Surrogate-model predictions

When Pmmn Ag3Sn(001) on R-3m CuGaO2(01-12) is calculated with estimated r2SCAN+rVV10 (remark: this method failed a lab check: work of separation), the work of separation is 0.8 J/m^2.
When P63mc Ru7B3(10-10) on Pna21 BeSiN2(010) is calculated with estimated r2SCAN+rVV10 (remark: this method failed a lab check: work of separation), the work of separation is 2.8 J/m^2.
We ran estimated r2SCAN+rVV10 on the NaCl-type KH(110)/hexagonal InGaO3(11-20) interface and found that its work of separation is 1.4 J/m^2.
When the hexagonal NbN(10-12)/orthorhombic Cu2ZnSiS4(010) interface is calculated with estimated r2SCAN+rVV10 (remark: this method failed a lab check: work of separation), the work of separation is 2 J/m^2.
We ran estimated r2SCAN+rVV10 on the orthorhombic Ni2Si(100)/orthorhombic BiVO4(010) interface (remark: this method failed a lab check: work of separation) and found that its work of separation is 1.4 J/m^2.
We ran estimated r2SCAN+rVV10 on the AlB2-type YbSi2(11-20)/cubic V3Sb(100) interface and found that its work of separation is 2.7 J/m^2.
When the rutile-type RuO2(101)/orthorhombic Cu3Sn(021) interface is calculated with estimated r2SCAN+rVV10, the work of separation is 1.5 J/m^2.
When Pnma NiSi(111) on P63/mmc Sr(0001) is calculated with estimated r2SCAN+rVV10, the work of separation is 2.2 J/m^2.
We ran estimated r2SCAN+rVV10 on the cubic VN(100)/tetragonal FeNi(001) interface and found that its work of separation is 3.7 J/m^2.
When the interface between Zn(0001) and BaWO4(101) is calculated with estimated r2SCAN+rVV10 (remark: this method failed a lab check: a work of adhesion's change between two substrates), the work of separation is 0.4 J/m^2.
When P-3m1 PtTe2(0001) on Pm-3m CsPbF3(100) is calculated with estimated r2SCAN+rVV10 (remark: this method failed a lab check: work of separation), the work of separation is 0.3 J/m^2.
We ran estimated r2SCAN+rVV10 on the tetragonal YB4(100)/ζ-Fe2N-type V2C(010) interface and found that its work of separation is 3.2 J/m^2.
When the cubic V3Sb(110)/cubic YSe(100) interface is calculated with estimated r2SCAN+rVV10, the work of separation is 2.5 J/m^2.
When the orthorhombic CuSe2(010)/A15 W(110) interface is calculated with estimated r2SCAN+rVV10, the work of separation is 3.7 J/m^2.
When the hexagonal Y5Ge3(10-10)/body-centered cubic Na(110) interface is calculated with estimated r2SCAN+rVV10, the work of separation is 1 J/m^2.
When the orthorhombic V6Si5(010)/rhombohedral B(01-12) interface is calculated with estimated r2SCAN+rVV10 (remark: this method failed a lab check: work of separation), the work of separation is 3.5 J/m^2.
We ran estimated r2SCAN+rVV10 on the orthorhombic YGe(001)/orthorhombic Pd2B(010) interface and found that its work of separation is 2.5 J/m^2.
When the tetragonal Ag2BaGeS4(110)/orthorhombic SrCaSi(101) interface is calculated with estimated r2SCAN+rVV10, the work of separation is 1.6 J/m^2.
When the cubic ScS(100)/cubic Ge(100) interface is calculated with estimated r2SCAN+rVV10 (remark: this method failed a lab check: work of separation), the work of separation is 1.2 J/m^2.
When the hexagonal Ta2GaC(0001)/monoclinic NbTe2(20-1) interface is calculated with estimated r2SCAN+rVV10, the work of separation is 2 J/m^2.
When the cubic RhSi(100)/hexagonal Be(0001) interface is calculated with estimated r2SCAN+rVV10, the work of separation is 2.6 J/m^2.
We ran estimated r2SCAN+rVV10 on the monoclinic AlNbO4(20-1)/tetragonal BaO2(001) interface and found that its work of separation is 0.6 J/m^2.
We ran estimated r2SCAN+rVV10 on the tetragonal SrO2(001)/rhombohedral InF3(10-14) interface and found that its work of separation is 0.8 J/m^2.
When the face-centered cubic Pb(100)/orthorhombic inverse perovskite Sr3SiO(010) interface is calculated with estimated r2SCAN+rVV10 (remark: this method failed a lab check: work of separation), the work of separation is 1 J/m^2.